A fitted model's guesses (not calculations).

When NaLiSi2Ru2O10 (P-1, #2) is calculated with ML-r2SCAN shifted to the HSE06 gap, the lowest photon energy with direct absorption coefficient α_dir ≥ 10 μm⁻¹ is 2.4 eV.